Ag4Cu2Sb11Sc6Zr9 (space group P6_3/mcm, no. 193)
functional: ML-r²SCAN
minimum unscreened plasma energy over polarizations: 1.58 eV

calcium manganese chromium arsenide Ca2Mn4CrAs3 (space group P-4m2, no. 115)
functional: ML-r²SCAN
minimum unscreened plasma energy over polarizations: 0.86 eV